All values below are estimates from a machine-learned model of what the named method would give, not calculations or measurements. Some random noise has been added.

With the surrogate HSE06 functional, the neutral complex binding energy for a complex of a single Hf interstitial and Se occupying one O site at nearest-neighbour separation in rock-salt MgO works out to 1.49 eV.
At the surrogate HSE06 level, the pair binding strength (energy by which the neutral pair lies below its separate neutral constituents) for bulk hexagonal BN containing a single As atom replacing N and La on the B sublattice as nearest neighbours is about 1.1 eV.
For one Se atom in place of a host O atom directly beside Al at an interstitial site in α-Al2O3 (remark: all defects neutral), the surrogate HSE06 binding energy is about 0.0 eV.
Within the surrogate HSE06 approximation, the binding energy (separated minus paired, all defects neutral) for Mo on the Be sublattice in the first coordination shell of the C-on-Be substitution in wurtzite BeO takes the value 0.21 eV.
Our surrogate HSE06 estimate of the pair dissociation energy (energy needed to split the neutral pair into isolated neutral defects) for substitutional Fe on the In site in the first coordination shell of the Zr interstitial in bixbyite In2O3 is about 2.7 eV.
In the case of the nearest-neighbour configuration of one As atom in place of a host Zn atom and a vacancy on the Ga sublattice in InGaZnO4 (P2/m), the binding energy (neutral pair relative to its separate neutral parts, positive if bound) from surrogate HSE06 is 4.99 eV.
Note on a complex of a single Zn atom replacing Si and a single Pt interstitial at nearest-neighbour separation in 3C-SiC (remark: all defects neutral): pair binding energy with surrogate HSE06 is about 3.32 eV.
